In place of calculations or measurements, all entries below give a machine-learned model's estimate of what the named method would yield. Some random noise has been added.

Within the ML-predicted HSE06 hybrid DFT approximation, the stepwise interstitial binding energy for diamond cubic Si (Fd-3m) containing one palladium atom in an interstitial position attached to a vacancy decorated with two B on adjacent substitutional sites (remark: all defects neutral) takes the value 3.63 eV.
In the case of an interface holding an amount of chlorine equivalent to 0.20 ML between CoAl(110) and MgO(001) (remark: this method failed a lab check: a work of adhesion's change between two substrates), the relaxed film-substrate work of separation from ML-predicted r²SCAN+rVV10 is 0.4 J m-2.
With exchange and correlation described by ML-predicted r²SCAN+rVV10, the work of separation (relaxed separated slabs minus the joined interface, per unit area, with the impurity on its preferred side) for the CuZn(110)-on-ZrN(001) interface carrying a sheet density of 2.1e14 chlorine atoms per cm² (remark: this method has passed no lab check, and failed one on pairs that react) is 0.9 J m-2.
Method: ML-predicted r2SCAN meta-GGA; property: film-substrate work of separation (including relaxation, with the impurity remaining on the surface where it is more stable); structure: an overlayer of Pt3Sn(111) on S-terminated Ti2SC(0001) with chlorine at 11.3 atoms per nm² at the buried interface (remark: not checked against measurements); value: about 0.0 J m-2.
The short answer is that the ML-predicted HSE06 hybrid DFT binding energy (positive if they attract) (between neutral defects) for a nickel interstitial defect next to a hafnium interstitial defect (Ni<sub>i</sub>–Hf<sub>i</sub>) in beta-Ga<sub>2</sub>O<sub>3</sub> is -0.4 eV.
We consider Rh(111) on Pt-terminated PtCoO2(0001) with 8.3e14 atoms/cm² of nitrogen trapped beneath the film (remark: this method has passed no lab check, and failed one on pairs that react), for which the ML-predicted r²SCAN+rVV10 interfacial work of separation is 4.02 J m-2.
The entry for the Sc–Li complex (Sc_Si–Li_i) in zinc blende Si0.5Ge0.5 (ordered alloy phase) records the ML-predicted HSE06 hybrid DFT binding energy of the complex for neutral defects (isolated defects minus complex) as 1.1 eV.
The predicted best-site segregation energy (interface minus semiconductor interior) for the VIr3/Ge(001) heterointerface hosting the Cl_i defect (remark: an idealized interface), using ML-predicted r2SCAN meta-GGA, is -1.77 eV.
In this work, the E_b (energy released on pairing) for neutral defects for Pd on Ge's site next to Sn on Ge's site in zinc-blende SiGe (F-43m, an ordered alloy) at the ML-predicted HSE06 hybrid DFT level is -0.1 eV.
We report the ML-predicted r²SCAN+rVV10 relaxed work of separation for Cu(111)/HfSiO4(100) with 7.7 atoms of oxygen per square nanometre between film and substrate (remark: this method failed a lab check: a work of adhesion's change between two substrates) as 1.6 J m-2.
The value we adopt for the ML-predicted HSE06 hybrid DFT trap binding energy (last interstitial only, all species neutral, positive if trapped) of the defect in Si made by adding interstitial aluminum to a complex of one vacancy and four Be on adjoining lattice sites is 3.0 eV.
The ML-predicted r2SCAN meta-GGA value of the relaxed work of separation for Bi(0001)/MgO(001) with sulfur impurities at 1.3e15 cm⁻² between film and substrate (remark: not checked against measurements) is about 0.4 J m-2.
The ML-predicted HSE06 hybrid DFT data give the binding energy Eb (neutral defects, positive if bound) for a Ta interstitial adjacent to Sb substituting for Se in 2H-tungsten(IV) selenide as 1.5 eV.
The ML-predicted r2SCAN meta-GGA result for the work of separation (relaxed, with the impurity staying on whichever surface gives the lower energy) of the Bi(0001)-on-tungsten carbide-structured TaN(10-10) interface carrying 8.9e14 atoms/cm² of oxygen (remark: not checked against measurements) is 0.6 J m-2.
Method: ML-predicted r2SCAN meta-GGA; property: interface segregation energy; structure: an extra iron atom between lattice sites placed at the NiSi2 (fluorite type)-on-SiGe(110) interface (remark: an idealized interface); value: -1.85 eV.
Within the ML-predicted HSE06 hybrid DFT approximation, the interstitial trapping energy (energy before capture minus energy after, neutral charge states throughout) for the Co_i defect attached to a vacant site bordered by four Zn in substitutional positions in diamond cubic Si (Fd-3m) takes the value 1.6 eV.
The short answer is that the ML-predicted HSE06 hybrid DFT E<sub>b</sub> (> 0 is attractive) for neutral pair from neutral constituents for Sb on O's site next to interstitial Sc in theta-Al2O3 (C2/m) is 3.95 eV.
